Values estimated by a neural network for materials that may not exist

ML-r²SCAN predicts that AlO4Ta (space group P2/c, monoclinic) has a ρ_calc of 7.54 g/cm³.

ML-r²SCAN gives Ni4PtY (space group P-6m2, hexagonal) a ρ_calc of 10.1 g/cm³.

ML-r²SCAN gives CaP3Rh5 (space group Pnma, orthorhombic) a ρ_calc of 8.17 g/cm³.

ML-r²SCAN+rVV10 predicts that HfInTe2 (space group P-3m1, trigonal) has a ρ_calc of 7.73 g/cm³.

ML-r²SCAN gives N2NaTa (space group P1, triclinic) a ρ_calc of 6.69 g/cm³.

ML-r²SCAN gives NaLuGeO4 (space group Pnma) a ρ_calc of 5.94 g/cm³.

ML-r²SCAN predicts that AgLa3Mg2 (space group Cmmm, orthorhombic) has a ρ_calc of 5.24 g/cm³.

ML-r²SCAN+U gives Li2Ni3AlO6 (space group C2) a ρ_calc of 5.07 g/cm³.

ML-r²SCAN gives Au2La3Nb2 (space group Cmmm, orthorhombic) a ρ_calc of 9.1 g/cm³.

ML-r²SCAN+U predicts that Cr3Fe5O16 (space group Cm, monoclinic) has a ρ_calc of 4.20 g/cm³.

ML-r²SCAN predicts that Li2Ta2MoO9 (space group R3c) has a ρ_calc of 6.38 g/cm³.

ML-r²SCAN gives Na2La2Al7GaC8 (space group R-3m) a ρ_calc of 4.01 g/cm³.

ML-r²SCAN predicts that Al4C13Mo16Se7 (space group P3m1, trigonal) has a ρ_calc of 6.93 g/cm³.

ML-r²SCAN+rVV10 gives ordered Mg0.8Hg0.2S (space group Cmc2_1, orthorhombic) a ρ_calc of 3.30 g/cm³.

ML-r²SCAN predicts that AuBaIr5P2 (space group Pmm2, orthorhombic) has a ρ_calc of 14.2 g/cm³.

ML-r²SCAN gives CoNi3RuSb6Zn2 (space group C2/m, monoclinic) a ρ_calc of 8.36 g/cm³.